Estimates for ideal, clean interfaces

Sn(110) on a SrMg₂N₂(101̄1) substrate / ML-r2SCAN+rVV10 (remark: this method failed a lab check: work of separation) / work of interfacial separation: 0.8 J/m^2
C2/m TaAs2(10-1) on Fm-3m Rb2O(100) / ML-r2SCAN+rVV10 (remark: this method failed a lab check: work of separation) / work of interfacial separation: 0.59 J/m^2
In(101) on SnO2-ended BaSnO3(001) (cubic perovskite structure) / ML-r2SCAN+rVV10 (remark: this method failed a lab check: a work of adhesion's change between two substrates) / work of separation (WoS): 1.15 J/m^2
VB₂(101̄1) on a ThGe(100) substrate / ML-r2SCAN+rVV10 / work of interfacial separation: 2.19 J/m^2
Al₃Sc(111) in contact with BeO(101̄0) (wurtzite structure) / ML-r2SCAN+rVV10 (remark: this method failed a lab check: a work of adhesion's change between two substrates) / work of separation (WoS): 0.63 J/m^2
WN(101̄0) on a DyH₂(110) substrate / ML-r2SCAN+rVV10 / work of interfacial separation: 2.06 J/m^2
Rb₂ZnCl₄(010) on a RbYS₂(101̄4) substrate / ML-r2SCAN+rVV10 / work of interfacial separation: 0.33 J/m^2
P42/mnm GeO2(110) on P-3m1 SnSe2(0001) / ML-r2SCAN+rVV10 / work of interfacial separation: 0.25 J/m^2
P6/mmm YSi2(10-10) on P41212 TeO2(100) / ML-r2SCAN+rVV10 (remark: this method failed a lab check: work of separation) / work of interfacial separation: 0.59 J/m^2
Fm-3m AcH2(111) on Immm Sr2PdO3(001) / ML-r2SCAN+rVV10 (remark: this method failed a lab check: work of separation) / work of interfacial separation: 1.01 J/m^2
TaB(001) on a Ba₂Bi₂O₅(100) substrate / ML-r2SCAN+rVV10 (remark: this method failed a lab check: work of separation) / work of interfacial separation: 1.93 J/m^2
Rh(001) in contact with ZrSi(111) (FeB structure) / ML-r2SCAN+rVV10 (remark: this method has passed no lab check, and failed one on pairs that react) / work of separation (WoS): 4.92 J/m^2
TmOI(001) on a LaGaO₃(100) substrate / ML-r2SCAN+rVV10 / work of interfacial separation: 0.34 J/m^2
I4/mcm V5Si3(100) on Pa-3 PdSb2(100) / ML-r2SCAN+rVV10 / work of interfacial separation: 3.02 J/m^2
PtSn₂(111) on a ZrTe₂(0001) substrate / ML-r2SCAN+rVV10 / work of interfacial separation: 0.48 J/m^2
SrS₂(112) on a NbFeSb(110) substrate / ML-r2SCAN+rVV10 / work of interfacial separation: 2.33 J/m^2